Surrogate-model predictions

| Compound | Method | Remark | Work of separation [J/m²] |
|---|---|---|---|
| interface between Sb(0001) and MgF2(100) (rutile type) | ML-r2SCAN+rVV10 | this method failed a lab check: a work of adhesion's change between two substrates | 0.2 |
| film of Ti2C(110) on Cd(10-10) | ML-r2SCAN+rVV10 | - | 3.3 |
| film of LaMg3(110) on CdSnAs2(110) | ML-r2SCAN+rVV10 | this method failed a lab check: work of separation | 1.7 |
| film of ZnAl2Te4(100) on CaMnO3(010) | ML-r2SCAN+rVV10 | - | 0.6 |
| film of VB(010) on LuN(100) | ML-r2SCAN+rVV10 | this method failed a lab check: work of separation | 2.1 |
| film of LaSn3(111) on Mg(0001) | ML-r2SCAN+rVV10 | - | 1.3 |
| film of LaTe(100) on TiB2(10-11) | ML-r2SCAN+rVV10 | - | 1.6 |
| film of VTc(100) on Ag(111) | ML-r2SCAN+rVV10 | - | 2.9 |